Learned estimates of DFT results for known or invented materials

a-ZrTaB (atomic ratio Zr:Ta:B = 60:6:34) | ML-r²SCAN (remark: a learned potential made the glass) | per-atom formation energy -0.2 eV/atom
non-crystalline Al15.3Hf11Nb5.7Y3.6O64.5 | ML-r²SCAN+rVV10 (remark: a learned potential made the glass) | per-atom formation energy -3.4 eV/atom
amorphous Bi40B33Si18Y9 oxide | ML-r²SCAN+rVV10 (remark: a learned potential made the glass) | per-atom formation energy -2.3 eV/atom
non-crystalline Nb13.4Mg10Ge6.9Sn4.1O65.6 | ML-r²SCAN+rVV10 (remark: a learned potential made the glass) | per-atom formation energy -2.5 eV/atom
non-crystalline In23.9Ge13.4O62.7 | ML-r²SCAN+rVV10 (remark: a learned potential made the glass) | per-atom formation energy -1.8 eV/atom
amorphous In79Sn18Si3 oxide | ML-r²SCAN+rVV10 (remark: a learned potential made the glass) | per-atom formation energy -1.8 eV/atom
amorphous Ti56Zr36Ni8 | ML-r²SCAN (remark: a learned potential made the glass) | per-atom formation energy 0.1 eV/atom
non-crystalline AsSbTe (atomic ratio As:Sb:Te = 34:38:28) | ML-r²SCAN+rVV10 (remark: a learned potential made the glass) | per-atom formation energy 0.1 eV/atom
non-crystalline Si–B–O–N (38.4 at.% Si, 2.5 at.% B, 16.6 at.% O and 42.6 at.% N) | ML-r²SCAN+rVV10 (remark: a learned potential made the glass) | per-atom formation energy -1.5 eV/atom
amorphous Al90Nb10 oxide | ML-r²SCAN+rVV10 (remark: a learned potential made the glass) | per-atom formation energy -3.2 eV/atom
amorphous Sn42In29Zn16Se13 oxide | ML-r²SCAN+rVV10 (remark: a learned potential made the glass) | per-atom formation energy -1.7 eV/atom
a-FeHfW (atomic ratio Fe:Hf:W = 63:32:5) | ML-r²SCAN (remark: a learned potential made the glass) | per-atom formation energy 0.0 eV/atom
a-FeCoBP (atomic ratio Fe:Co:B:P = 67:15:10:8) | ML-r²SCAN (remark: a learned potential made the glass) | per-atom formation energy 0.0 eV/atom
non-crystalline AsSbTe (atomic ratio As:Sb:Te = 3:39:58) | ML-r²SCAN+rVV10 (remark: a learned potential made the glass) | per-atom formation energy 0.0 eV/atom
a-FeAlNi (atomic ratio Fe:Al:Ni = 74:15:11) | ML-r²SCAN (remark: a learned potential made the glass) | per-atom formation energy 0.0 eV/atom
non-crystalline Te26Zn6.5In3.6O63.9 | ML-r²SCAN+rVV10 (remark: a learned potential made the glass) | per-atom formation energy -1.2 eV/atom